yttrium fluoride (YF3) in P63/m, point defect Li_i
functional: ML-r2SCAN with HSE06 band edges
remark: further charges may be stable
transition level above valence band (+1/0): 8.62 eV

Cu1 Mg2 O8 P2 in P21/c
functional: ML-r2SCAN
remark: without LO-TO splitting
top optical phonon: 1145 cm-1

SrTm2CoO5 in Pnma
functional: ML-HSE06
remark: 4f levels left out
predicted band gap: 3.94 eV

As2 Lu4 O9 in P1
functional: ML-r2SCAN+U and HSE06
static permittivity: 9.5

Sc2PdIn6 intermetallic in Cmmm
functional: ML-r2SCAN
plasma frequency: 4.20 eV

hafnium molybdenum nitride (Hf3MoN6) in Ia-3
functional: ML-r2SCAN
shear modulus: 121 GPa

Ga in Co at 400 K
functional: ML-r2SCAN
free energy of segregation to grain boundaries: -0.21 eV

sodium lithium mercury bromide (Na2Li3Hg5Br15) in Pbcn
functional: ML-r2SCAN+rVV10
hole mass: 3.8 m_e

VPt3–GaN (000-1) interface
functional: ML-r2SCAN
interface energy: 1.30 J/m²

a-SiO2 covered by MoNi
functional: ML-r2SCAN
remark: a learned potential made the glass; this method failed a lab check
effective work function: 4.30 eV

Fe1 K1 Ni1 O8 P2 in P21/c
functional: ML-r2SCAN+U
remark: without LO-TO splitting
top optical phonon: 1187 cm-1

LiMnCrF6 in P21/c
functional: ML-r2SCAN
energy of formation: -3.07 eV/atom

Ba3 Gd2 Ni2 Rh4 Zn4 in R3m
functional: ML-r2SCAN
shear modulus: 21.2 GPa

Bi (0001)/PbF2 (110) (fluorite structure)
functional: ML-r2SCAN+rVV10 with HSE06 band edges
electron barrier: 2.53 eV

Hf6VO14 in I-4m2
functional: ML-r2SCAN
bulk modulus: 208 GPa

LaCuOSe (100) with a CuAl (11-2) overlayer
functional: ML-r2SCAN+rVV10 with HSE06 band edges
remark: this method failed a lab check
electron barrier: 1.39 eV

zinc tin molybdenum oxide (ZnSnMo2O6) in R3
functional: ML-r2SCAN+U and HSE06
electronic permittivity: 5.19

C7H11ClCuN2O in P-1
functional: ML-r2SCAN+rVV10
predicted band gap: 1.66 eV

Cu1 K1 Np1 Se2 Te1 in Cmcm
functional: ML-r2SCAN+rVV10
hole mass: 1.35 m_e

Cu2AuZn2 intermetallic in I4/mmm, (0 0 1) slab
functional: ML-RPBE
adsorption energy of S by RPBE: -0.72 eV

Na (110)/NaTaO3 (001) (orthorhombic perovskite structure)
functional: ML-r2SCAN+rVV10 with HSE06 band edges
electron barrier: -0.21 eV

Ge7 Si25 in P1, substitutional vanadium on the Ge site
functional: ML-HSE06
remark: further charges may be stable
transition level above valence band (0/-1): 0.59 eV

ZrCu(BO3)2 in P-1, (011) surface, from the bulk band edges
functional: ML-HSE06
ionization energy: 8.23 eV

LaOF (100) with an In (001) overlayer, coincidence cell 2
functional: ML-r2SCAN+rVV10 with HSE06 band edges
remark: this method failed a lab check
electron barrier: 2.61 eV

ZrC–Si (001) interface
functional: ML-r2SCAN
interface energy: 1.11 J/m²

Hg2Nb2O7 pyrochlore (1 0 0)
functional: ML-r2SCAN+rVV10
ionization energy: 6.56 eV

Hf3WN6 in R3, (10-17) surface
functional: ML-r2SCAN
ionization energy: 5.41 eV

yttrium oxide (Y2O3) in P-3m1, point defect I_O, in the growth that favours it most
functional: ML-r2SCAN with HSE06 band edges
remark: further charges may be stable
formation energy with Fermi level in mid gap: 1.75 eV

Nb3Cu2Bi2 intermetallic in P4/mmm, (1 0 2) slab
functional: ML-r2SCAN
adsorption energy of OH by r2SCAN: -1.63 eV

Cl1 O1 Yb1 in P4/nmm
functional: ML-PBEsol+U
static permittivity: 15.1

Ga2 N3 Si1 in Cm
functional: ML-r2SCAN
energy of formation: -0.75 eV/atom

BaTiO3/PbTi0.75Sn0.25O3 heterostructure, pseudomorphic on LSAT(001)
functional: an ML model of a dielectric-dependent hybrid + spin-orbit coupling
remark: this method failed a lab check
hole barrier from the first layer into the second: -0.84 eV